Estimated by a model fitted to DFT

* film of ZrGe(001) on BaZnOS(011): ML-estimated r2SCAN+rVV10 (remark: this method failed a lab check: work of separation) separation work 1.4 J m⁻²
* film of As(0001) on Li3P(10-10): ML-estimated r2SCAN+rVV10 (remark: this method failed a lab check: work of separation) separation work 0.35 J m⁻²
* P6/mmm NdGa2(0001) on P4mm BaTiO3(110): ML-estimated r2SCAN+rVV10 (remark: this method failed a lab check: work of separation) separation work 1.82 J m⁻²
* film of TmAu(110) on NiAs(10-10): ML-estimated r2SCAN+rVV10 separation work 2.62 J m⁻²
* film of ferroelectric orthorhombic HfO2(100) on BeSe(100): ML-estimated r2SCAN+rVV10 separation work 1.94 J m⁻²
* Fm-3m HfB12(111) on R-3m Bi(0001): ML-estimated r2SCAN+rVV10 separation work 0.94 J m⁻²
* YSi(010)–Ir(111) interface: ML-estimated r2SCAN+rVV10 (remark: this method has passed no lab check, and failed one on pairs that react) ideal work of separation (W_sep) 3.5 J m⁻²
* film of Y2C3(100) on SrZn2P2(10-11): ML-estimated r2SCAN+rVV10 (remark: this method failed a lab check: work of separation) separation work 1.36 J m⁻²
* film of TiRe(110) on Ag2O3(010): ML-estimated r2SCAN+rVV10 (remark: this method failed a lab check: work of separation) separation work 9.04 J m⁻²
* film of Zr3AlN(021) on AgAlSe2(101): ML-estimated r2SCAN+rVV10 (remark: this method failed a lab check: work of separation) separation work 2.35 J m⁻²
* film of VNi3(001) on SnO2(100): ML-estimated r2SCAN+rVV10 (remark: this method failed a lab check: work of separation) separation work 3.94 J m⁻²
* film of MgMoN2(0001) on Na3P(10-10): ML-estimated r2SCAN+rVV10 separation work 1.42 J m⁻²
* Pm-3m LuPd(110) on P2/c InTaO4(010): ML-estimated r2SCAN+rVV10 (remark: this method failed a lab check: work of separation) separation work 2.66 J m⁻²
* Fe(110) on Sc-ended ScB2(0001) (aluminium diboride structure): ML-estimated r2SCAN+rVV10 (remark: this method has passed no lab check, and failed one on pairs that react) ideal work of separation (W_sep) 3.88 J m⁻²
* film of BaSrTi2O6(110) [perovskite (100)] on InGaN2(100) [wurtzite (11-20)]: ML-estimated r2SCAN+rVV10 separation work 2.68 J m⁻²
* film of Cu2GeS3(010) on CdTe(110): ML-estimated r2SCAN+rVV10 separation work 0.36 J m⁻²
* film of Ta2N(0001) on SnSe(100) [Pnma]: ML-estimated r2SCAN+rVV10 (remark: this method failed a lab check: work of separation) separation work 2.48 J m⁻²
* film of monoclinic MoO2(10-1) on ZrSi2(001): ML-estimated r2SCAN+rVV10 separation work 1.91 J m⁻²
* film of Ti2GaC(0001) on W2C(010): ML-estimated r2SCAN+rVV10 separation work 5.16 J m⁻²
* I4/mcm Zr2Si(101) on Pnnm FeAs2(010): ML-estimated r2SCAN+rVV10 (remark: this method failed a lab check: work of separation) separation work 2.97 J m⁻²
* film of Cu(111) on RuB2(100): ML-estimated r2SCAN+rVV10 separation work 3.32 J m⁻²
* film of Mo(100) on Pd4S(001): ML-estimated r2SCAN+rVV10 separation work 4.75 J m⁻²
* film of PtCoO2(11-20) on Cu2CdSiTe4(001): ML-estimated r2SCAN+rVV10 (remark: this method failed a lab check: work of separation) separation work 1 J m⁻²
* film of CrO2(110) on W2C(010): ML-estimated r2SCAN+rVV10 separation work 3.03 J m⁻²
* film of CaF2(111) on CuScS2(11-20): ML-estimated r2SCAN+rVV10 separation work 0.72 J m⁻²
* V(110) on Ca-ended CaZrO3(010) (orthorhombic perovskite structure): ML-estimated r2SCAN+rVV10 (remark: this method failed a lab check: a work of adhesion's change between two substrates) ideal work of separation (W_sep) 1.61 J m⁻²
* film of Co2MnSi(111) on Pt(111): ML-estimated r2SCAN+rVV10 separation work 4.77 J m⁻²
* film of SrTiO3(110) on cubic GaN(110): ML-estimated r2SCAN+rVV10 separation work 1.67 J m⁻²
* film of Fe(111) on ScTe(10-13): ML-estimated r2SCAN+rVV10 separation work 2.79 J m⁻²
* P-3m1 Zr5Te6(10-10) on Pmn21 Cu3AsS4(010): ML-estimated r2SCAN+rVV10 (remark: this method failed a lab check: work of separation) separation work 0.99 J m⁻²
* film of TiAl(110) on HfTe3(001): ML-estimated r2SCAN+rVV10 separation work 1.39 J m⁻²
* film of LaRh2(111) on Ru(10-11): ML-estimated r2SCAN+rVV10 separation work 3.66 J m⁻²